Properties predicted by machine learning for materials that may not exist (not simulated directly):

With ML-r²SCAN, we obtain for TiFe2Ga on c-BN(001) an interface energy of 3.41 J/m².
Calculations on tetragonal AgMnK₃Se₄ (I4̄2m, No. 121) with ML-r²SCAN yield a shear modulus of 10.2 GPa.